# Neural-network predictions for known or invented materials (not first-principles results)

ML-r²SCAN+rVV10 gives P63/mmc WS2(0001) on Pnma Sn2S3(101) (remark: this method failed a lab check) a work of separation of 0.24 J/m².

ML-r²SCAN+rVV10 predicts that cubic SrN2O6(100) on a B1 MgO(100) substrate (remark: this method failed a lab check) has a work of separation of 0.29 J/m².